ML-r2SCAN+rVV10 gives Mg(H2MoO4)2(HMoO4)2 (I4/m) a Pugh's ductility index (B/G) of 1.89.